crystal & symmetry & case & functional & remark & result \\
\hline
Y$_2$OsPtSb$_2$(10$\bar{1}$) slab & P2$_1$/m, No. 11 & - & ML-DFT (r2SCAN) & - & electron work function 3.43 eV \\
MgCu2F6 & Pnma & (001) surface & ML-DFT (r2SCAN) & - & γ$_{surf}$ 0.56 J/m2 \\
a-SiO$_2$/a-HfO$_2$ interface with Al–Ta oxide interlayer (cation ratio 50:50) & - & - & ML-DFT (r2SCAN) & a learned potential made the glass; this method failed a lab check; the HfO2 is largely crystalline & threshold voltage shift ΔV$_{th}$ 0.065 V \\
Nb & Im-3m & dilute Zr solute & ML-DFT (r2SCAN) & - & impurity solution energy relative to its pure element 0.41 eV \\